Estimates, from a fitted model

# ML-estimated lattice parameter c [Å]; ML-estimated Debye temperature θ_D [K]; ML-estimated formation energy [eV/atom]; ML-estimated nanoindentation hardness [HV]
trigonal Ba(ReO$_{4}$)$_{2}$ (P$\bar{3}$m1): 10.41, 200, -2.06, 286
P-3m1 Li2SnF6: 5.03, 400, -2.99, 197
rhombohedral Cs$_{4}$ZnNi$_{3}$F$_{12}$ (R$\bar{3}$m): 17.36, 270, -2.65, 241
tetragonal BaFe$_{2}$Si$_{2}$ (I4/mmm): 11.89, 360, -0.36, 609
tetragonal Ba$_{8}$Sb$_{4}$SH$_{2}$ (I4/mmm): 19.43, 170, -1.22, 180
P4/nmm EuNi2Sn2: 10.00, 220, -0.52, 352
tetragonal LaPd$_{0.752}$Ni$_{0.048}$Bi$_{2.03}$ (P4/nmm): 9.55, 180, -0.81, 234
rhombohedral Sr$_{3}$HoB$_{3}$O$_{9}$ (R$\bar{3}$): 11.44, 420, -3.27, 605